Surrogate-model predictions

Task: estimate the surrogate r²SCAN+rVV10 result for WSi₂(101) deposited on NaI(110) (remark: this method failed a lab check: work of separation).
Answer: W_sep 0.4 J m⁻²

Q: What does surrogate r²SCAN+rVV10 give for Cr₃Si(100) deposited on NdZn(111)?
A: The W_sep is 3.1 J m⁻².

Task: estimate the surrogate r²SCAN+rVV10 result for LaGa₂(0001) deposited on MnAs(101̄0).
Answer: W_sep 2 J m⁻²

Q: What does surrogate r²SCAN+rVV10 give for Pr₂O₂S(011̄1) deposited on BaH₂(100)?
A: The W_sep is 0.9 J m⁻².

Task: estimate the surrogate r²SCAN+rVV10 result for NbIr₃(110) deposited on MgBr₂(0001) (remark: this method failed a lab check: work of separation).
Answer: W_sep 0.5 J m⁻²

Q: What does surrogate r²SCAN+rVV10 give for GaAs(111)B deposited on SrMg₂As₂(0001)?
A: The W_sep is 1.3 J m⁻².

Q: What does surrogate r²SCAN+rVV10 give for Fm-3m Ir(111) on R-3m KErS2(0001) (remark: this method failed a lab check: work of separation)?
A: The W_sep is 0.5 J m⁻².

Q: What does surrogate r²SCAN+rVV10 give for Fm-3m ZrO2(111) on Pm-3m Na3OCl(100)?
A: The W_sep is 1.5 J m⁻².